# Approximate values from a learned model for possibly hypothetical materials

ML-DFT (r2SCAN) run on Mn2Hf3MoN3 (P4mm) finished: E_f = -1.2 eV per atom
ML-r2SCAN+rVV10 with HSE06 band edges run on P-31m Ta2N(11-2-1) on Pnma ScAlO3(110) (remark: this method failed a lab check) finished: Ec − EF at the interface = 2.2 eV
ML-DFT (r2SCAN) run on CsScF4 (Pmmn) finished: effective hole mass = 9 m_e
ML-hybrid DFT (HSE06) run on Pr3Y9Te2O24 (Cc), Y self-interstitial (Y_i) (remark: further charges may be stable; 4f levels left out) finished: (+1/0) charge transition level above the VBM = 3.7 eV
ML-DFT (r2SCAN) run on Sc3MgAl2 (P4/mmm) finished: Drude plasma frequency = 3.0 eV
ML-r2SCAN+rVV10 run on orthorhombic Ru2Si (001)/cubic FeSi (110) stack (remark: this method failed a lab check) finished: work of separation W_sep = 4.4 J/m^2
ML-DFT (r2SCAN) run on RbNa2Cu3As2 (R-3m) finished: average lattice thermal conductivity κL at 300 K without isotope scattering (Boltzmann transport equation, r2SCAN) = 1.2 W m-1 K-1
ML-r2SCAN with HSE06 band edges run on Ta3Au on InAs(110) (remark: this method failed a lab check) finished: Ec − EF at the interface = -0.5 eV
ML-DFT (r2SCAN) run on AuLaO2 (R-3m), (01-15)-oriented surface, from the bulk band edges finished: valence band maximum below the vacuum level = 4.7 eV
ML-hybrid DFT (HSE06) run on SnIrSe (P21) finished: high-frequency dielectric constant = 17
an ML model of a learned potential run on a-Si17.5Ta10.8Sc8.9O37.7N25.1 finished: specific mass = 4.8 g/cc
an ML model of a dielectric-dependent hybrid with spin–orbit coupling run on PbSn0.25Ti0.75O3/BiScO3 on PrScO3(001) (remark: this method failed a lab check) finished: barrier height for holes going from PbSn0.25Ti0.75O3 to BiScO3 = 0.1 eV
ML-DD-RSH-CAM run on BaSe3 (P-421m), N incorporated on the Se sublattice (N_Se) (remark: further charges may be stable) finished: (0/-1) charge transition level above the VBM = 1.4 eV
ML-r2SCAN with HSE06 band edges run on ZnSnAsP (I212121), Al incorporated on the Sn sublattice (Al_Sn), at the allowed chemical potentials that minimize its formation energy (remark: further charges may be stable) finished: formation energy for EF in the middle of the band gap = 0.1 eV
ML-DFT (r2SCAN) run on Ag2Zn3Cl8 (Cmcm) finished: electron effective mass m* = 0.4 m_e
an ML model of a dielectric-dependent hybrid with spin–orbit coupling run on β-Al0.25In0.25Ga1.5O3/β-(AlxGa1−x)2O3 (x = 0.25) heterojunction, strained to β-Al1.5In0.25Ga0.25O3 (001) (remark: this method failed a lab check) finished: barrier height for electrons going from β-Al0.25In0.25Ga1.5O3 to β-Al0.5Ga1.5O3 = 0.4 eV